Estimates for ideal, clean interfaces

formula  method  remark  work of separation [J/m2]
TbAs(100)/LiRhO2(10-14) interface  surrogate r2SCAN+rVV10  this method failed a lab check: work of separation  1.9
Fd-3m Mg2GeO4(110) on R-3m Ba3Nb2O8(01-12)  surrogate r2SCAN+rVV10  -  1.94